Estimated by a model fitted to DFT

Hf0.5Zr0.5O2 in hafnia's polar orthorhombic form, with Hf and Zr in alternate (001) planes, first-neighbour pair formed by In occupying one Zr site and one Cu atom in place of a host Zr atom by surrogate HSE06 (remark: shallow levels aren't counted) → thermodynamic -3/-4 level above the valence band 3.25 eV
hafnon, HfSiO4, S_O with a neighbouring V_O carrying total charge +1 by surrogate r2SCAN → migration barrier 3.36 eV
diamond, nearest-neighbor pair of a C vacancy and Pt at a C site by estimated HSE06 (remark: shallow levels aren't counted) → ε(-1/-2) − E_V 4.12 eV
baddeleyite (ZrO2), Ag on Zr's site next to a vacancy of Zr by ML-HSE06 → charge-neutral pair binding energy 1.07 eV
4H-SiC, complex of substitutional oxygen on the carbon sublattice and substitutional tin on the silicon sublattice by ML-HSE06 (remark: shallow levels aren't counted) → +2/+1 charge-state transition energy above the VBM 1.73 eV
polar orthorhombic HfO2, complex of molybdenum on the hafnium site and scandium at a hafnium site by ML-estimated HSE06 (remark: shallow levels aren't counted) → (-3/-4) level measured from the valence band maximum 5.37 eV
alpha-quartz SiO2 in P3221, nitrogen atom occupying an oxygen site next to an oxygen atom at an interstitial site by surrogate HSE06 → binding energy (positive if they attract) (N_O(-1) + O_i(0) → N_O–O_i(-1)) 1.98 eV
beta-Ga2O3 in C2/m, P at a site normally held by O paired with the F_i defect at nearest-neighbour distance by surrogate HSE06 (remark: shallow levels aren't counted) → ε(0/-2) above the valence band maximum 3.34 eV
rutile SnO2, As_Sn-Ca_Sn complex by ML-predicted HSE06 → binding energy (Fermi level at the valence band's top) 0.41 eV
α-Al2O3, Ni_Al substitutional defect with Si substituting for Al as its nearest neighbour by ML-estimated HSE06 (remark: shallow levels aren't counted) → thermodynamic charge transition level (0/-1) from the valence band 6.23 eV
BN in F-43m, Sr on B's site next to interstitial vanadium (V, which isn't a vacancy) by ML-estimated DFT-HSE06 → binding energy E_b (E_F at midgap, > 0 is attractive) 2.65 eV